Estimates, from a fitted model

For each compound: ML-estimated static dielectric constant; ML-estimated thermal conductivity [W/m·K]
Cd2SnS4: 12.5 1.44
Ba1.96Sr0.04YbNbCe0.018O6.036: 34.7 2.91
Al2(CN2)3: 7.3 8.8
Rb9Cr6AgI28 (rubidium chromium silver iodide): 8.2 0.400
Er2CoTe2S2O14: 9.1 1.69
LiSbCd: 18.9 3.12
Nd5S9 (neodymium sulfide): 19.4 1.80
Nb2Cd4O9 (niobium cadmium oxide): 17.6 2.62
Na3Ca2NO6: 9.7 2.17
I-42m Li2HgSiSe4: 11.4 1.10
Cd2Fe3P3O14: 10.6 3.75
SnP2I8O3: 8.2 0.66
NdRuO4 (neodymium ruthenium oxide): 23.0 3.66
SrGa2Cd2Te6: 13.1 0.56
Al0.77In0.23N (aluminum indium nitride): 9.7 19.5
EuInO3 (europium indium oxide): 17.2 6.7
Pb0.52Cd0.48F2 (lead cadmium fluoride): 17.6 1.17
Na6NbFe2O2F13: 8.5 1.85
NiO7Sr2Ti2: 28.1 2.32
NdTlS2O8: 14.0 1.41
PbZr0.9Mn0.1O3: 94 1.85
Sr2BaGe2Se7: 11.3 0.63
Al0.98In0.02N (aluminum indium nitride) (P6_3mc): 9.1 58
NaHf2BiO6 (sodium hafnium bismuth oxide): 48.8 1.67
SrBi5PW2O17: 46.6 1.04
Ba2La0.036Ce0.08NbIn0.92O6.05: 33.8 2.93
I-43d Au4Ge3O12: 6.8 6.7
BaCaI4 (barium calcium iodide): 8.1 0.66
Ga2CuO4 (gallium copper oxide): 10.9 6.2
V0.8Ca0.2RhO3 (vanadium calcium rhodium oxide): 26.5 4.99
MgAl2SiP4: 10.1 15.4
Pb0.06Te0.94 (lead telluride): 65 1.25